A fitted model's guesses (not first-principles results):

Q: What does ML-r2SCAN+rVV10 give for LuZnI5 in C2/c?
A: The m$_{h}$* is 1.46 m_0.

Q: What does ML-r2SCAN+rVV10 with HSE06 band edges give for Cu3Au(111) on Si3N4(0001) (β-silicon nitride structure)?
A: The n-SBH is 3.91 eV.

Q: What does ML-r2SCAN+rVV10 with HSE06 band edges give for the Pt$_{3}$Sn(111)/ML GeS junction (remark: this method failed a lab check)?
A: The n-SBH is 1.18 eV.

Task: estimate the ML-r2SCAN with HSE06 band edges result for a F$_\text{O}$ center in monoclinic Cs$_{2}$H$_{2}$P$_{2}$O$_{7}$ in #15 (remark: further charges may be stable).
Answer: E(1+/0) - E$_{VBM}$ 4.53 eV

Task: estimate the ML-r2SCAN meta-GGA result for Si$_{0.78}$Al$_{0.22}$O$_{x}$N$_{y}$ glass (N/(N+O) = 0.05) (remark: a learned potential made the glass).
Answer: static dielectric constant ε$_{0}$ 4.56

Q: What does ML-r2SCAN meta-GGA give for a (110)-oriented cubic ScSe surface in #225?
A: The surface energy γ is 0.71 J m-2.

Q: What does ML-r2SCAN+rVV10 give for the Cr(100)/Na$_{2}$Te(110) interface (remark: this method failed a lab check)?
A: The ideal work of separation (W$_{sep}$) is 0.75 J m-2.

Task: estimate the ML-r2SCAN meta-GGA result for trigonal PtPdMgBaO$_{6}$ in #162 (temperature: 300).
Answer: Tr(κ$_{L}$)/3 of the isotopically pure material at 300 K (BTE, r2SCAN functional) 9.3 W/(m·K)

Task: estimate the ML-r2SCAN meta-GGA result for Cu3Se2 on InGaP2(001).
Answer: γ$_{int}$ 0.23 J m-2

Q: What does ML-r2SCAN+rVV10 with HSE06 band edges give for a film of RhTe(10$\bar{1}$1) on BAsO$_{4}$(100) (remark: this method failed a lab check)?
A: The n-SBH is 0.73 eV.

Task: estimate the ML-r2SCAN meta-GGA result for tetragonal Bi$_{2}$SrO$_{6}$ in #140 (at 300 K).
Answer: phonon thermal conductivity of the isotopically pure crystal 5.2 W/(m·K)

Task: estimate the ML-r2SCAN meta-GGA result for Cs4Dy3BiSe4S4 in R-3m.
Answer: shear modulus G 24.9 GPa

Task: estimate the ML-r2SCAN with HSE06 band edges result for vanadium on the Sb site in monoclinic AgGeSbO$_{5}$ in #15 (in the growth that favours it most) (remark: further charges may be stable).
Answer: formation energy for E$_{F}$ in the middle of the band gap 1.25 eV

Q: What does ML-HSE06 with spin–orbit coupling give for an Al$_{x}$Ga$_{1-x}$Sb (x = 0.375)/InAs heterostructure, pseudomorphic on InP(001) (remark: this method failed a lab check)?
A: The barrier height for electrons going from the first layer to the second layer is -1.10 eV.

Task: estimate the ML-HSE06 hybrid DFT result for tetragonal Ca$_{2}$Cs$_{3}$H$_{7}$ in #139.
Answer: predicted energy gap 4.14 eV

Task: estimate the ML-r2SCAN on a learned potential's paths result for V migration by the vacancy mechanism in V2GaC in P63/mmc (path: the easiest).
Answer: migration barrier 3.66 eV

Task: estimate the ML model of the study of a defect (r2SCAN, against HSE06's band edges) result for a Ni$_\text{i}$ center in orthorhombic Be$_{4}$Y$_{2}$Te$_{3}$S$_{4}$ in #31 (remark: further charges may be stable).
Answer: E$_{form}$ (mid-gap Fermi level, growth conditions favoring the defect) 1.24 eV

Task: estimate the ML-HSE06 with spin–orbit coupling result for a Si$_{1-x}$Ge$_{x}$ (x = 0.65625)/Si$_{1-x}$Ge$_{x}$ (x = 0.375) heterostructure, pseudomorphic on GaAs(110) (remark: this method failed a lab check).
Answer: barrier height for electrons going from the first layer to the second layer -0.17 eV

Task: estimate the ML-r2SCAN meta-GGA result for Pb dissolved in Ag at 750 K.
Answer: grain-boundary segregation free energy ΔG$_{seg}$ -0.28 eV

Q: What does ML-r2SCAN meta-GGA give for a (023)-oriented orthorhombic SnNbTi$_{2}$ surface in #63?
A: The surface energy γ is 1.93 J m-2.

Q: What does ML-r2SCAN meta-GGA give for a (211)-oriented cubic AlNb$_{3}$ surface in #221?
A: The vacuum work function is 3.95 eV.

Task: estimate the ML-r2SCAN+rVV10 result for rhombohedral Sc$_{2}$Te$_{2}$Se in #160 (remark: without LO-TO splitting).
Answer: maximum zone-center phonon frequency (no LO-TO splitting) 269 cm^-1

Q: What does ML-r2SCAN+rVV10 give for H$_{24}$Si$_{46}$Y$_{30}$ glass (2.491 g/cc) (remark: a learned potential made the glass)?
A: The Young's modulus E is 104 GPa.

Q: What does ML-r2SCAN meta-GGA give for CaZrZn2 in P4/mmm?
A: The Drude plasma frequency is 3.65 eV.

Q: What does ML-r2SCAN+U give for the (10-1) surface of NiCaVO(PO4)2 in P21/c (from the bulk band edges)?
A: The ionization potential is 6.35 eV.

Q: What does ML-r2SCAN meta-GGA give for a B$_{3}$Pb gate electrode on a-ZrO$_{2}$ (remark: a learned potential made the glass; this method failed a lab check)?
A: The effective work function is 4.04 eV.

Q: What does ML-r2SCAN meta-GGA give for tetragonal Pd$_{8}$Fe$_{3}$ in #139?
A: The shear modulus G is 65 GPa.

Q: What does ML-r2SCAN meta-GGA give for orthorhombic Zn$_{6}$Zr$_{5}$Mg in #71?
A: The predicted energy gap is 0.00 eV.

Task: estimate the ML-r2SCAN meta-GGA result for a (001)-oriented monoclinic Nb$_{4}$Ga$_{2}$O$_{13}$ surface in #12.
Answer: ionization potential 7.22 eV

Task: estimate the ML-r2SCAN meta-GGA result for the (02-21) surface of BaSn(YO3)2 in R-3 (from the bulk band edges).
Answer: ionization potential 5.69 eV

Task: estimate the ML model of a learned potential result for As$_{57}$Te$_{43}$ glass.
Answer: volumetric mass density 5.25 g cm⁻³

Task: estimate the ML-r2SCAN+rVV10 result for As$_{33}$Ga$_{52}$Ge$_{15}$ glass (remark: a learned potential made the glass).
Answer: Young's modulus E 65 GPa